| compound | symmetry | system | theory | remark | result |
|---|---|---|---|---|---|
| Sr₂LiMoAsS₅ | R3m, No. 160 | - | ML-G0W0 with spin-orbit coupling | - | predicted band gap 1.33 eV |
| amorphous Ta0.7Mg0.3O2.05 on GaN | - | - | ML-r²SCAN with hybrid band edges | a learned potential made the glass; this method failed a lab check | electron barrier 1.57 eV |
| a-Ta₀.₆₄B₀.₂₈Zr₀.₀₈O₂.₁₈ | - | - | ML-r²SCAN+rVV10 | a learned potential made the glass | Young's modulus 81 GPa |
| LaIn5I8 | I-4 | - | ML-r²SCAN+rVV10 | - | electron effective mass 1.64 m_e |
| Pbca HfO2(010) on I4/mmm SnF4(001) | - | - | ML-r²SCAN+rVV10 | this method failed a lab check | work of separation 1.00 J/m² |
| C₁₁H₁₂O₄ | Cc, No. 9 | chromium substituting for hydrogen | ML-HSE06 hybrid DFT | further charges may be stable | transition level above valence band (0/-1) 3.51 eV |
| TiVIn₁₀Au₁₂ | P2/m, No. 10 | - | ML-r2SCAN meta-GGA | - | plasma frequency 3.83 eV |
| a-Al₀.₈₉Sr₀.₁₁OxNy (N/(N+O) = 0.19) | - | - | ML-r²SCAN+rVV10 | a learned potential made the glass | density 3.29 g/cm³ |